{"formula": "La3Sb (lanthanum antimonide)", "sg": "Pm-3m, no. 221", "xc": "ML-r2SCAN+rVV10", "reflectance (550 nm) [%]": 57}
{"formula": "Ti2Ni3", "sg": "I4/mmm", "xc": "ML-r2SCAN", "reflectance (550 nm) [%]": 50}
{"formula": "NbNiTe3 (niobium nickel telluride)", "sg": "P2, no. 3", "xc": "ML-r2SCAN+rVV10", "reflectance (550 nm) [%]": 42}
{"formula": "intermetallic Y2AuBi", "sg": "F-43m, no. 216", "xc": "ML-r2SCAN", "reflectance (550 nm) [%]": 45}
{"formula": "intermetallic Ta9Nb6Ir5W10", "sg": "C2/m, no. 12", "xc": "ML-r2SCAN", "reflectance (550 nm) [%]": 59}
{"formula": "intermetallic La5Ag4Zn", "sg": "P4/mmm, no. 123", "xc": "ML-r2SCAN", "reflectance (550 nm) [%]": 55}
{"formula": "intermetallic Ca2Pd3Sn2", "sg": "C2/m, no. 12", "xc": "ML-r2SCAN", "reflectance (550 nm) [%]": 51}
{"formula": "intermetallic HoNi2Al5", "sg": "Immm, no. 71", "xc": "ML-r2SCAN", "reflectance (550 nm) [%]": 55}